Rough figures, taken from calculations and perturbed at random

According to approximate HSE06, the Ta_Hf-N_i pair in monoclinic HfO2 (remark: Ta_Hf–N_i can rearrange into a lower defect; N_i(-3) can rearrange into a lower defect; the host may rearrange around N_i(-3); N_i can rearrange into a lower defect) has a pair binding energy at total charge -3 of 0.76 eV.